Machine-learning estimates, not calculations

| Formula | Symmetry | System | Method | Result |
|---|---|---|---|---|
| ferroelectric orthorhombic HfO2 | - | 1NN complex of interstitial Cu with the Ni_i defect | surrogate HSE06 | binding energy of the pair in charge state -3 0.63 eV |
| β-Si3N4 | - | nearest-neighbour configuration of a single Sn atom replacing Si and the Fe interstitial | ML-estimated HSE06 | binding energy (positive if they attract) (between neutral defects) 0.43 eV |
| theta-Al2O3 | - | F atom occupying an O site paired with Na at an Al site | ML-predicted HSE06 | binding energy (positive if they attract) (Fermi level at the valence band's top) 0.51 eV |
| diamond cubic Si | Fd-3m | As on Si's site next to interstitial Fe | ML-predicted HSE06 | binding energy associated with As_Si(+1) + Fe_i(0) → As_Si–Fe_i(+1) -0.01 eV |
| tetragonal GeO2 | - | complex of substitutional Nb on the Ge site and one Li atom in place of a host Ge atom at nearest-neighbour separation | surrogate HSE06 | binding energy associated with Li_Ge(-2) + Nb_Ge(+1) → Li_Ge–Nb_Ge(-1) 1.48 eV |
| quartz (SiO2) | P3221 | complex of strontium substituting for silicon and a lithium interstitial | ML-predicted HSE06 | binding energy (positive if they attract) (between neutral defects) 7.1 eV |
| rock-salt MgO | - | Co interstitial beside a Ni_Mg substitution | ML-HSE06 | binding energy (positive if they attract) (Ni_Mg(-1) + Co_i(+1) → Ni_Mg–Co_i(0)) 1.21 eV |
| diamond | - | Bi_C-Mg_C complex | ML-estimated HSE06 | binding energy in the neutral charge state 6.17 eV |
| monoclinic ZrO2 | - | As_Zr substitution paired with a lithium atom at an interstitial site | ML-estimated HSE06 | fixed-charge binding energy for As_Zr(-3) + Li_i(+1) → As_Zr–Li_i(-2) 1.36 eV |
| wurtzite ZnO | P63mc | Hf_Zn-Sr_Zn pair | ML-estimated HSE06 | neutral binding energy 0.1 eV |
| bixbyite In2O3 | Ia-3 | F_i defect next to Be occupying one In site | ML-HSE06 | binding energy (positive if they attract) (between neutral defects) 0.97 eV |
| zinc-blende BN | - | single W atom replacing B and the S_N substitutional defect on neighbouring sites | surrogate HSE06 | binding energy evaluated at mid-gap -0.76 eV |
| zinc-blende GaP | - | C_P substitutional defect and the Mg_Ga substitutional defect on neighbouring sites | ML-estimated HSE06 | binding energy for C_P(-1) + Mg_Ga(-1) → C_P–Mg_Ga(-2) -0.36 eV |
| rhombohedral LaAlO3 | - | Ga on the La site paired with N substituting for O | surrogate HSE06 | energy lowering upon pairing, Ga_La(0) + N_O(0) → Ga_La–N_O(0) 0.44 eV |
| In0.5Ga0.5As, with In and Ga in alternate (001) planes (the real alloy is mostly random) | - | C on As's site next to Ca on In's site | ML-HSE06 | binding energy (positive if they attract) (Fermi level at the conduction band's bottom) -0.17 eV |
| 4H-SiC | P63mc | Te on Si's site next to interstitial Cr | estimated HSE06 | binding energy (positive if they attract) (Fermi level at mid-gap) -0.36 eV |